Estimates for ideal, clean interfaces

crystal  theory  remark  work of separation [J/m²]
Mo (110)–KCl (110) (rock salt type) interface  estimated r²SCAN+rVV10  this method failed a lab check: a work of adhesion's change between two substrates  0.6
orthorhombic Cs2P3 (100) grown on HfO2 (110) [Pca21]  estimated r²SCAN+rVV10  -  0.7
orthorhombic CaAg (111) grown on hexagonal Al5C3N (0001)  estimated r²SCAN+rVV10  this method failed a lab check: work of separation  0.9
trigonal CaI2 (0001) grown on cubic AlSb (111)A  estimated r²SCAN+rVV10  -  0.2
cubic Nb (110) grown on tetragonal NbRu (111)  estimated r²SCAN+rVV10  -  4.7
Fd-3m MgIn2S4(100) on Fm-3m MgSe(100)  estimated r²SCAN+rVV10  -  0.4
cubic VIr3 (100) grown on cubic Ni (111)  estimated r²SCAN+rVV10  -  5.5
cubic GaN (100) grown on hexagonal BeO (11-20)  estimated r²SCAN+rVV10  -  2.8
hexagonal Ti (10-11) grown on cubic RuAl (110)  estimated r²SCAN+rVV10  -  5
rhombohedral Al2O3 (01-12) grown on monoclinic InNbO4 (010)  estimated r²SCAN+rVV10  -  2.3
tetragonal HfO2 (100) grown on cubic ScNiBi (110)  estimated r²SCAN+rVV10  -  1.8
cubic HoN (100) grown on tetragonal Zr3GeO8 (001)  estimated r²SCAN+rVV10  -  1.8
cubic Al (111) grown on trigonal CaO2H2 (0001)  estimated r²SCAN+rVV10  this method failed a lab check: work of separation  0.3
Pm-3m TiRu(110) on Pnma LaAsTe(001)  estimated r²SCAN+rVV10  this method failed a lab check: work of separation  2.2
Ni (111)–Si-terminated Ti3SiC2 (0001) (312 MAX type) interface  estimated r²SCAN+rVV10  this method has passed no lab check, and failed one on pairs that react  4.8
R-3m KTbS2(0001) on R-3m Cs2O(0001)  estimated r²SCAN+rVV10  -  0.5
orthorhombic FeAl6 (100) grown on cubic ScPtSb (110)  estimated r²SCAN+rVV10  this method failed a lab check: work of separation  2.2
cubic LaPb3 (111) grown on trigonal La2O2Se (0001)  estimated r²SCAN+rVV10  this method failed a lab check: work of separation  0.9
hexagonal Hf3Al3C5 (0001) grown on monoclinic Bi2O3 (010)  estimated r²SCAN+rVV10  this method failed a lab check: work of separation  1.4
I41/amd YSi2(103) on R-3m AgInO2(01-12)  estimated r²SCAN+rVV10  this method failed a lab check: work of separation  1.4
cubic NdPt2 (110) grown on hexagonal Pm (0001)  estimated r²SCAN+rVV10  -  3.2
Cu(001) on SiO2(001) (α-cristobalite structure)  estimated r²SCAN+rVV10  this method failed a lab check: a work of adhesion's change between two substrates  1.6
tetragonal Sr4P2O (001) grown on tetragonal Zr3GeO8 (001)  estimated r²SCAN+rVV10  -  1.2
cubic Mo3Si (100) grown on monoclinic BiVO4 (010)  estimated r²SCAN+rVV10  this method failed a lab check: work of separation  1.9